an ML model of a learned potential predicts that melt-quenched amorphous Al21.7Y6.9Si6.9Ti2.7O61.9 has a mass density ρm of 3.30 g cm⁻³. an ML model of a learned potential predicts that melt-quenched amorphous SiTe (atomic ratio Si:Te = 14:86) has a mass density ρm of 5.19 g cm⁻³. an ML model of a learned potential gives melt-quenched amorphous Si26Sr7.8Al3.3O59.1N3.8 a mass density ρm of 2.85 g cm⁻³. an ML model of a learned potential predicts that melt-quenched amorphous Mg23.8Ge12.5Ti2.9La2.5O58.3 has a mass density ρm of 3.73 g cm⁻³. an ML model of a learned potential predicts that melt-quenched amorphous Sr22.4Si21.6O37N19 has a mass density ρm of 3.77 g cm⁻³. an ML model of a learned potential gives amorphous Si68Al12Y10Ir10 oxide a mass density ρm of 2.85 g cm⁻³. an ML model of a learned potential gives amorphous Al41Ta35Si24 oxide a mass density ρm of 4.38 g cm⁻³. an ML model of a learned potential predicts that melt-quenched amorphous GaGeSeS (atomic ratio Ga:Ge:Se:S = 18:7:58:17) has a mass density ρm of 3.98 g cm⁻³. an ML model of a learned potential gives melt-quenched amorphous Ta16.8Si13.7Al4.6O42.2N22.7 a mass density ρm of 5.40 g cm⁻³. an ML model of a learned potential gives melt-quenched amorphous La22Ge18O42N18 a mass density ρm of 5.43 g cm⁻³. an ML model of a learned potential gives melt-quenched amorphous GeSbSe (atomic ratio Ge:Sb:Se = 33:3:64) a mass density ρm of 4.18 g cm⁻³. an ML model of a learned potential gives melt-quenched amorphous Si29.3Sr6O64.7 a mass density ρm of 2.61 g cm⁻³. an ML model of a learned potential predicts that amorphous Ge31Ga7Se56S6 has a mass density ρm of 4.22 g cm⁻³. an ML model of a learned potential gives amorphous Si13Ge5Se64Te18 a mass density ρm of 4.04 g cm⁻³. an ML model of a learned potential gives amorphous Al60Si29La5Sc6 oxynitride with 30% N a mass density ρm of 3.20 g cm⁻³. an ML model of a learned potential predicts that amorphous Si88La12 oxynitride with 19% N has a mass density ρm of 2.95 g cm⁻³. an ML model of a learned potential gives amorphous La67Te33 oxide a mass density ρm of 5.55 g cm⁻³. an ML model of a learned potential gives melt-quenched amorphous AlAsTeSe (atomic ratio Al:As:Te:Se = 21:27:45:7) a mass density ρm of 4.81 g cm⁻³. an ML model of a learned potential gives melt-quenched amorphous GeSbSeS (atomic ratio Ge:Sb:Se:S = 47:9:21:23) a mass density ρm of 4.33 g cm⁻³. an ML model of a learned potential predicts that amorphous Ga16Al8Se76 has a mass density ρm of 4.23 g cm⁻³. an ML model of a learned potential gives melt-quenched amorphous Sc21Si15.8O63.2 a mass density ρm of 3.12 g cm⁻³. an ML model of a learned potential predicts that amorphous Si54Mg46 oxynitride with 18% N has a mass density ρm of 2.71 g cm⁻³. an ML model of a learned potential predicts that amorphous Sb96La4 oxide has a mass density ρm of 4.47 g cm⁻³. an ML model of a learned potential predicts that melt-quenched amorphous Ga33.8La4.6Ta3.3O43.1N15.2 has a mass density ρm of 5.10 g cm⁻³.